A fitted model's guesses

With ML-r²SCAN, we obtain for Ca6Cd3GaPt7 in Immm a DOS at E_F with SOC of 0.330 per eV per atom. With ML-r²SCAN, we obtain for Co2Cu3Ge3Bi4Pd6 in P1 a DOS at E_F with SOC of 0.351 per eV per atom. Calculations on CaIrIn2 in Cmcm with ML-r²SCAN yield a DOS at E_F with SOC of 0.476 per eV per atom. Calculations on Mn6Zn3Pd in R-3m with ML-r²SCAN yield a DOS at E_F with SOC of 0.545 per eV per atom. With ML-r²SCAN, we obtain for Zr2TiPd in Ama2 a DOS at E_F with SOC of 0.98 per eV per atom. Calculations on CeBa5Sn in Pnma with ML-r²SCAN yield a DOS at E_F with SOC of 0.68 per eV per atom. With ML-r2SCAN+rVV10, we obtain for Ce3BiNTe in P21/m a DOS at E_F with SOC of 0.80 per eV per atom. With ML-r²SCAN, we obtain for Ir3Ti2In2 in C2/m a DOS at E_F with SOC of 0.446 per eV per atom.